Q: What does ML-RPBE give for the (001) facet of tetragonal titanium vanadium nickel telluride (Ti₂V₃Ni₁₃Te₂) (space group No. 115)?
A: The E_ad of S using RPBE is 1.0 eV.

Q: What does ML-BEEF-vdW, on RPBE's structures give for the (10-11) facet of trigonal yttrium scandium nitride (Y₄ScN₅) (space group No. 154)?
A: The energy of adsorption E_ad of carbon at the BEEF-vdW level is 2.8 eV.

Task: estimate the ML-RPBE result for the (111) facet of triclinic yttrium titanium nitride (YTiN₂) (space group No. 1).
Answer: E_ad of N using RPBE -0.3 eV

Task: estimate the ML-RPBE result for triclinic Ti₁₄Fe₃Si₈C₇ (011) (space group No. 2).
Answer: E_ad of N using RPBE -1.4 eV

Task: estimate the ML-BEEF-vdW, on RPBE's structures result for the (111) surface of KThPt4 (space group F-43m).
Answer: BEEF-vdW-computed energy of adsorption for CH₃ 0.3 eV

Q: What does an ML model of the study of adsorption in HSE06 (starting from r2SCAN's structures) give for the (001) surface of Ag2HgGeTe4 (space group I-42m)?
A: The ΔE_N* (HSE06) is 2.3 eV.

Task: estimate the ML model of the study of adsorption in HSE06 (starting from r2SCAN+rVV10's structures) result for the (100) surface of Ni2ZrGe (space group P21/c).
Answer: E_ads of CO (HSE06) -1.9 eV

Task: estimate the ML model of the study of adsorption in HSE06+D4 (starting from r2SCAN's structures) result for the (111) facet of tetragonal AuCo₃Bi₄ intermetallic (space group No. 123).
Answer: HSE06-D4 E_ad of H -0.3 eV

Q: What does ML-r²SCAN give for the (013) facet of orthorhombic La₂Rh₂Cu intermetallic (space group No. 71)?
A: The DFT-r2SCAN adsorption energy of atomic hydrogen is -0.7 eV.

Q: What does an ML model of the study of adsorption in HSE06 (starting from r2SCAN+rVV10's structures) give for monoclinic GaSb₃Te₆ (10-3) (space group No. 11)?
A: The E_ads of CO (HSE06) is -0.1 eV.

Task: estimate the ML-r²SCAN result for the (010) facet of orthorhombic TaZn intermetallic (space group No. 65).
Answer: DFT-r2SCAN adsorption energy of atomic fluorine -1.2 eV

Q: What does ML-RPBE give for tetragonal ordered Al₀.₅In₀.₂₅Ga₀.₂₅Zn₂ (113) (space group No. 123)?
A: The E_ad of N using RPBE is -0.1 eV.